Learned estimates of DFT results for known or invented materials.

| Crystal | Functional | Remark | Formation energy [eV/atom] |
|---|---|---|---|
| amorphous Ni56Zr38P6 | ML-r2SCAN meta-GGA | a learned potential made the glass | -0.45 |